None of the values below was calculated or measured; each is a machine-learned estimate of what the named method would yield. Some random noise has been added.

For Ni(001) in contact with rock salt-type TiN(001) across an interface containing 3.7 N atoms per square nanometre (remark: not checked against measurements), the estimated r2SCAN impurity-modified work of separation is about 1.4 J/m².
Estimated HSE06 | cubic BN containing an interstitial Ta atom and Li occupying one B site as nearest neighbours | pair binding energy (neutral charge states, negative if unbound) | about 9.6 eV
Within estimated r2SCAN, the relaxed separation work (lower of the values for leaving the impurity on the film or on the substrate) for Au(001) deposited over a sheet density of 2.8e14 B atoms per cm² on lithium niobate-type LiTaO3(10-10) (remark: not checked against measurements) comes to about 0.7 J/m2.
Going by estimated HSE06, the neutral-state binding energy for Ga occupying one Si site directly beside substitutional Ca on the Ge site in SiGe, ordered as zinc blende (the real alloy is random) should be 0.6 eV.
For the Co_i defect at the interface of Er5Si3 (Mn5Si3 type) on Ge(111) (remark: an idealized interface), we find the estimated r2SCAN minimum segregation energy (interface minus semiconductor interior, at the most favourable site) to be -1.6 eV.
Going by estimated r2SCAN+rVV10, the relaxed work of separation (cost per unit area of detaching the film, with the impurity on the more favourable face) for the Sb(0001)/B-ended aluminium diboride-type ZrB2(0001) boundary decorated with S at an areal density of 11.5 nm^-2 (remark: this method has passed no lab check, and failed one on pairs that react) should be 0.5 J/m².
In the case of the nearest-neighbour pair of the Se_O substitutional defect and a single Ru atom replacing Zr in ZrO2 (P21/c), the neutral complex binding energy from estimated HSE06 is about 1.5 eV.
For a layer of Ir(111) on a substrate of rhenium diboride-type ReB2(10-10) with 3.5 Zr atoms per square nanometre sandwiched between them (remark: this method has passed no lab check, and failed one on pairs that react), the relaxed film-substrate work of separation expected from estimated r2SCAN+rVV10 is 4.3 J/m2.
Checked the estimated HSE06 neutral-pair binding energy (positive when the pair is more stable than its separate neutral parts) for Ba on a host lattice site as a nearest neighbour of substitutional Sr on the Ge site in Ge and got 2.14 eV.
With exchange and correlation described by estimated HSE06, the binding energy (separated minus paired, all defects neutral) for Mn at an interstitial site and one Cd atom in place of a host Ge atom on neighbouring sites in SiGe is 2.22 eV.
Checked the estimated HSE06 pair binding energy (neutral charge states, negative if unbound) for an extra Ru atom between lattice sites adjacent to a single Li atom replacing Hf in polar orthorhombic HfO2 and got about 6.4 eV.
[estimated HSE06] The pair dissociation energy (energy needed to split the neutral pair into isolated neutral defects) for a complex of Ni substituting for Ge and the Si vacancy at nearest-neighbour separation in SiGe, ordered as zinc blende (the real alloy is random) is about 1.6 eV.
The estimated r2SCAN work of adhesion (energy per area to part the interface into relaxed surfaces, leaving the impurity where the energy is lower) for an interface holding 4.5 atoms of F per square nanometre between Cu(001) and V2C(111) (ζ-Fe2N structure) (remark: not checked against measurements) is about 0.9 J/m2.
The estimated r2SCAN value of the energy of segregation (dopant at the optimal interface site minus dopant in the semiconductor) for the Co interstitial at the plane of contact between Ir2Si and SiGe(001) (remark: an idealized interface) is -2.0 eV.
Estimated HSE06 pair stabilization energy (energy saved by combining two neutral defects into a neutral complex) for the 1NN complex of one Mn atom in an interstitial position with As on the N sublattice in BN (F-43m): 0.76 eV.
The table lists the estimated r2SCAN impurity-modified work of separation for Ir(111) deposited over 11.5 N atoms per square nanometre on Na2O(111) (antifluorite structure) (remark: not checked against measurements) as 0.0 J/m2.
The value we adopt for the estimated r2SCAN relaxed separation work (lower of the values for leaving the impurity on the film or on the substrate) of Au(111) on rock salt-type NbC(110) with Cl at an areal density of 12.1 nm^-2 where the two meet (remark: not checked against measurements) is 0.9 J/m2.
The estimated r2SCAN+rVV10 functional places the work of separation (relaxed separated slabs minus the joined interface, per unit area, with the impurity on its preferred side) for the Sn(100)/HfC(001) (rock salt structure) stack with 6.5 atoms of Cl per square nanometre between the layers (remark: this method has passed no lab check, and failed one on pairs that react) at 0.7 J/m².
